Compound  Symmetry  Method  Remark  Result
Ru(0001) on La-ended La2SiO5(010) (X1 oxyorthosilicate structure)  -  ML-r2SCAN+rVV10  this method failed a lab check  work of interfacial separation per unit area 1.18 J/m^2
Hf2Ti5In5Re  R3m, rhombohedral  ML-DFT-r2SCAN  -  E_form -0.26 eV/atom